## trigonal MgPt₂(0001) slab in P3̄m1, #164
ML-r²SCAN results
work function: 5.17 eV

## Bi2In4Se9 in P-3c1, In vacancy, in the growth that favours it most
ML-r²SCAN with HSE06 band edges results
remark: further charges may be stable
formation energy with Fermi level in mid gap: 1.00 eV

## monoclinic C₄H₁₈B₂P₂ in P2₁/c, #14
ML-r²SCAN+rVV10 results
formation energy: -0.15 eV/atom

## cubic ordered Hf₀.₂₅Ti₀.₇₅N(310) slab in Pm3̄m, #221
ML-r²SCAN results
surface energy: 1.96 J/m2

## amorphous Pb46Ti26Si16W12 oxide
ML-r²SCAN results
remark: a learned potential made the glass
static dielectric constant: 18.9

## Fe₃Si(111)/InSe(0001) (P6̄m2)
ML-r²SCAN+rVV10 results
remark: this method failed a lab check
work of separation: 1.73 J/m²

## WSe₂ monolayer in contact with AuAl₂(111)
ML-r²SCAN+rVV10 results
unrelaxed work of separation: 0.49 J/m²

## orthorhombic NiNp₂HfS₅ in Cmc2₁, #36
ML-r²SCAN results
plasma frequency: 0.54 eV

## Co2TiIn in P63/mmc, (11-22) surface
ML-r²SCAN results
work function: 4.15 eV

## hexagonal Hf₂InN in P6₃/mmc, #194
ML-r²SCAN+rVV10, quasi-harmonic to first order results
mean linear thermal expansion at 300 K by r2SCAN: 7.8 10⁻⁶/K

## Ba9Sr11Au7I3N10 in P-1
ML-r²SCAN+rVV10 results
remark: without LO-TO splitting
highest zone-center phonon frequency: 501 cm-1

## monoclinic Nb₅Se₂S₂ in C2/m, #12
ML-r²SCAN results
plasma frequency: 2.73 eV

## monoclinic C₇H₇BrO₂ in P2₁, #4, at 300 kelvin
ML-r²SCAN results
isotopically pure lattice thermal conductivity: 1.34 W/(m K)

## amorphous Sn68Ga19Si13 oxide
ML-r²SCAN results
remark: a learned potential made the glass
static dielectric constant: 12.8

## Ti₃InN(100)/HfO₂(011) (Pbca) interface
ML-r²SCAN+rVV10 with HSE06 band edges results
remark: this method failed a lab check
electron barrier: 1.41 eV

## Mg15HgZn8Se16S8 in P1, (001) surface
ML-r²SCAN results
surface energy: 0.55 J/m2